Estimated by a model fitted to DFT

| Compound | Theory | Remark | W_sep [J/m2] |
|---|---|---|---|
| tetragonal Ta₄N₅(100) deposited on tetragonal SnF₄(001) | ML-predicted r²SCAN+rVV10 | this method failed a lab check: work of separation | 2.45 |
| cubic YbHg(110) deposited on cubic Po(100) | ML-predicted r²SCAN+rVV10 | - | 1.53 |
| P42/mnm MoO2(101) on R-3c Cr2O3(0001) | ML-predicted r²SCAN+rVV10 | this method failed a lab check: work of separation | 1.69 |
| tetragonal Hf₃Si₂(100) deposited on cubic Ge(111) | ML-predicted r²SCAN+rVV10 | this method failed a lab check: work of separation | 2.76 |
| Fm-3m YSe(100) on I4/mcm TlInSe2(110) | ML-predicted r²SCAN+rVV10 | this method failed a lab check: work of separation | 1.24 |
| hexagonal Hf(10-10) deposited on cubic YbIn(100) | ML-predicted r²SCAN+rVV10 | - | 2.85 |
| C2/m Nb2Se(100) on P4/mmm NbRu(101) | ML-predicted r²SCAN+rVV10 | - | 2.95 |
| cubic PbS(110) deposited on hexagonal BeO(11-20) | ML-predicted r²SCAN+rVV10 | - | 0.38 |
| P-6m2 TaN(10-10) on Imm2 Cu2SnTe3(010) | ML-predicted r²SCAN+rVV10 | - | 0.51 |
| P-62m Pd2Si(0001) on I4/mmm MoSi2(001) | ML-predicted r²SCAN+rVV10 | - | 3.29 |
| Pm-3m YAg(110) on Im-3m Na(110) | ML-predicted r²SCAN+rVV10 | - | 0.93 |
| tetragonal NbP(001) deposited on tetragonal AlInAs₂(112) [zincblende (110)] | ML-predicted r²SCAN+rVV10 | this method failed a lab check: work of separation | 2.72 |
| tetragonal AgGaS₂(110) deposited on orthorhombic CaNb₂O₄(010) | ML-predicted r²SCAN+rVV10 | - | 1.14 |
| Pd(111)/YTaO₄(−111) (M′-fergusonite type) interface | ML-predicted r²SCAN+rVV10 | this method failed a lab check: a work of adhesion's change between two substrates | 1.12 |
| hexagonal Cr₂AlC(0001) deposited on cubic InP(110) | ML-predicted r²SCAN+rVV10 | this method failed a lab check: work of separation | 3.08 |
| cubic Ni₃Ge(100) deposited on monoclinic ZnWO₄(110) | ML-predicted r²SCAN+rVV10 | this method failed a lab check: work of separation | 1.75 |
| cubic MgAu(100) deposited on cubic BaTe(100) | ML-predicted r²SCAN+rVV10 | this method failed a lab check: work of separation | 0.86 |
| Li(110) on Ti-ended PbTiO3(100) (tetragonal perovskite structure) | ML-predicted r²SCAN+rVV10 | this method failed a lab check: a work of adhesion's change between two substrates | 1.98 |
| hexagonal ThIr₅(10-10) deposited on trigonal MgBr₂(0001) | ML-predicted r²SCAN+rVV10 | this method failed a lab check: work of separation | 0.51 |
| I4/mcm Fe2B(101) on Im-3m Nb(110) | ML-predicted r²SCAN+rVV10 | - | 4.62 |
| tetragonal Ta₂B(211) deposited on cubic CsF(100) | ML-predicted r²SCAN+rVV10 | this method failed a lab check: work of separation | 0.81 |
| Ibam Ba2ZnAs2(010) on Fddd InOF(011) | ML-predicted r²SCAN+rVV10 | - | 1.49 |
| cubic BaMoO₃(110) deposited on tetragonal Sn(100) | ML-predicted r²SCAN+rVV10 | - | 0.84 |
| tetragonal TaAs(103) deposited on tetragonal MoSi₂(101) | ML-predicted r²SCAN+rVV10 | - | 2.17 |